MnPtO4 (space group I41md); ML-DFT (r2SCAN); B0 250 GPa
rhombohedral PdCoO2(0001) on wurtz-stannite Cu2ZnSiS4(010); ML-r²SCAN+rVV10 with HSE06 band edges (remark: this method failed a lab check); electron barrier height 1.46 eV
MgCo3Cu(VCu4)3 (space group P-1); ML-hybrid DFT (HSE06); estimated Eg 0.00 eV
glassy Na41.2Si7.7La6O45.1; ML-r²SCAN with HSE06's shift (remark: a learned potential made the glass; this method failed a lab check); estimated Tauc gap 4.02 eV
In3Ge2Bi3S4 (space group P-3m1); ML-DFT (r2SCAN); B0 32.8 GPa
Ti24Ni7Pt (space group Pm-3m), neutral Ti vacancy, Ti-rich; ML-DFT (r2SCAN); formation energy 0.93 eV
monolayer SnO on Pt(110); ML-r²SCAN+rVV10 with HSE06 band edges (remark: this method failed a lab check); electron barrier height 2.16 eV
MgCo3P8O24 (space group C2); ML-hybrid DFT (HSE06); clamped-ion dielectric permittivity ε(∞) 2.62
amorphous Si67Mg33 oxide; ML-DFT (r2SCAN) (remark: a learned potential made the glass); form. energy -2.91 eV per atom
HgRh2Se4 (space group Fd-3m), (210) surface; ML-DFT (r2SCAN); IP 5.06 eV
amorphous Si77Ba16La7 oxynitride with 33% N; ML-DFT (r2SCAN) (remark: a learned potential made the glass); static relative permittivity εr 9.0
Mg5Pt2O9(O2) (space group R3m); ML-DFT (r2SCAN); ΔHf -1.76 eV per atom